Estimated by a model fitted to DFT

Compound; Space group; Case; Functional; Remark; Result
CaF2; Fm-3m; B on Ca's site next to Nb on Ca's site; surrogate HSE06 hybrid DFT; shallow levels aren't counted; transition level below conduction band (0/-1) 1.73 eV
wurtzite AlN; -; pair made of a tungsten-on-aluminum substitution and a scandium-on-aluminum substitution; ML-HSE06 hybrid DFT; shallow levels aren't counted; transition level below conduction band (-1/-2) 0.23 eV
zinc blende Si0.5Ge0.5; -; pair made of an oxygen-on-silicon substitution and a boron-on-silicon substitution, long-range-ordered alloy; estimated HSE06 hybrid DFT; shallow levels aren't counted; transition level below conduction band (+1/0) 0.67 eV
Si2N2O; Cmc2_1; pair made of a lithium-on-silicon substitution and a beryllium-on-silicon substitution; surrogate HSE06 hybrid DFT; shallow levels aren't counted; transition level below conduction band (-3/-4) 3.29 eV
monoclinic ZrO2; -; pair made of the lithium interstitial and a lanthanum-on-zirconium substitution; estimated HSE06 hybrid DFT; shallow levels aren't counted; transition level below conduction band (0/-1) 0.02 eV
alpha-quartz SiO2; -; pair made of an oxygen vacancy defect and a rhenium-on-silicon substitution; surrogate HSE06 hybrid DFT; shallow levels aren't counted; transition level below conduction band (-1/-2) 0.04 eV
c-Si; -; pair made of the carbon interstitial and vanadium at a substitutional site; estimated HSE06 hybrid DFT; shallow levels aren't counted; transition level below conduction band (+1/0) 0.85 eV
monoclinic HfO2; P21/c; Ba on Hf's site next to a vacancy of Hf; estimated HSE06 hybrid DFT; shallow levels aren't counted; transition level below conduction band (0/-2) 3.9 eV
monoclinic Ga2O3; -; pair made of a sodium-on-gallium substitution and a beryllium-on-gallium substitution; ML-estimated HSE06 hybrid DFT; shallow levels aren't counted; transition level below conduction band (-2/-3) 1.86 eV
wurtzite BeO; P63mc; Ba on Be's site next to interstitial H; surrogate HSE06 hybrid DFT; shallow levels aren't counted; transition level below conduction band (+2/+1) 9.03 eV
zinc blende AlAs; F-43m; pair made of a tin-on-aluminum substitution and a sulfur-on-arsenic substitution; ML-HSE06 hybrid DFT; shallow levels aren't counted; transition level below conduction band (+1/0) 0.49 eV
ordered Hf0.5Zr0.5O2; Pc; pair made of a selenium-on-oxygen substitution and a scandium-on-zirconium substitution, long-range-ordered alloy; ML-HSE06 hybrid DFT; shallow levels aren't counted; transition level below conduction band (+3/+1) 4.14 eV
wurtzite GaN; P63mc; vacancy of N next to a vacancy of N; estimated HSE06 hybrid DFT; shallow levels aren't counted; transition level below conduction band (+1/0) 0.72 eV
tungstenite (WS2); P6_3/mmc; pair made of the potassium interstitial and a sodium-on-tungsten substitution; ML-estimated HSE06 hybrid DFT; shallow levels aren't counted; transition level below conduction band (-1/-2) 0.98 eV
α-quartz GeO2; P3121; Ag on Ge's site next to Sc on Ge's site; surrogate HSE06 hybrid DFT; shallow levels aren't counted; transition level below conduction band (+1/0) 4.51 eV
antiferrodistortive SrTiO3; -; pair made of the carbon interstitial and a gallium-on-oxygen substitution; ML-estimated HSE06 hybrid DFT; shallow levels aren't counted; transition level below conduction band (+3/+1) 1.13 eV
2H-WSe2; P63/mmc; Sr on W's site next to a vacancy of W; ML-estimated HSE06 hybrid DFT; shallow levels aren't counted; transition level below conduction band (-1/-2) 0.49 eV
α-Al2O3; -; pair made of the copper interstitial and a fluorine-on-oxygen substitution; ML-HSE06 hybrid DFT; shallow levels aren't counted; transition level below conduction band (+3/+2) 5.84 eV
zircon (ZrSiO4); -; pair made of a fluorine-on-oxygen substitution and a beryllium-on-zirconium substitution; ML-HSE06 hybrid DFT; shallow levels aren't counted; transition level below conduction band (-1/-3) 0.19 eV
wurtzite ZnO; -; pair made of a titanium-on-zinc substitution and an aluminum-on-zinc substitution; ML-estimated HSE06 hybrid DFT; shallow levels aren't counted; transition level below conduction band (+3/+2) 0.64 eV
zinc blende GaAs; F-43m; pair made of the fluorine interstitial and the chlorine interstitial; surrogate HSE06 hybrid DFT; shallow levels aren't counted; transition level below conduction band (0/-2) 0.26 eV
4H-SiC; P6_3mc; pair made of an oxygen-on-silicon substitution and a manganese-on-carbon substitution; ML-estimated HSE06 hybrid DFT; shallow levels aren't counted; transition level below conduction band (0/-1) 1.15 eV
c-In2O3; -; pair made of the iron interstitial and a tungsten-on-indium substitution; ML-HSE06 hybrid DFT; shallow levels aren't counted; transition level below conduction band (+5/+4) 1.38 eV
hexagonal BN; -; pair made of a titanium-on-boron substitution and a cadmium-on-boron substitution; ML-estimated HSE06 hybrid DFT; shallow levels aren't counted; transition level below conduction band (0/-1) 1.69 eV